compound & space group & functional & result \\
\hline
Pnma SrCO3(101) on I4/mcm Co2B(110) & - & ML-r2SCAN+rVV10 & shortest distance across 1.96 Å \\
CdCo$_{2}$GeSe$_{2}$S$_{2}$ & No. 19 & ML-r2SCAN & largest longitudinal d 1.1 pC/N \\